crystal, space group, theory, remark, result
Sr2VOF6, Cc, ML-r2SCAN+U and HSE06, -, static dielectric constant κ 10
"P21/c Ba2TiO4(001) on Fd-3m Si(100), fit 4", -, ML-r2SCAN+rVV10, this method failed a lab check, work of separation W_sep 1.2 J/m²